A machine-learned model estimated all of the following values to approximate the stated functional; they are not calculations or measurements. Some random noise has been added.

Method: surrogate DFT-HSE06; property: Eb (neutral pair from neutral constituents, positive if bound); structure: a sulfur-for-oxygen substitution neighboring an interstitial fluorine atom in anatase titanium dioxide (I41/amd); value: 0.9 eV.
Property: binding energy E_b for neutral pair from neutral constituents (isolated defects minus complex); system: Al incorporated on the Ga sublattice paired with Co incorporated on the Ga sublattice in beta-Ga2O3 (C2/m); surrogate DFT-HSE06 value: 0.8 eV.
Checked the surrogate DFT-HSE06 pairing energy (energy released on pairing) for neutral pair from neutral constituents for a vacancy of W next to Zr on W's site in 2H-WSe2 (P63/mmc) and got about 0.51 eV.
This section concerns the complex formed by interstitial Cl and interstitial Pd in anatase (TiO2), whose binding energy (positive if they attract) (between neutral defects) in surrogate DFT-HSE06 is 2.79 eV.
Based on surrogate DFT-HSE06, the binding energy of the complex (> 0 is attractive) for neutral defects for interstitial vanadium next to Ti-site Mo in tetragonal STO is estimated at 2.8 eV.
